compound  space group  functional  α_dir(589 nm) [per μm]
Cs₂Fe₂O(VO₄)₂  Pnma  ML-r2SCAN+U shifted to the HSE06 gap  0.0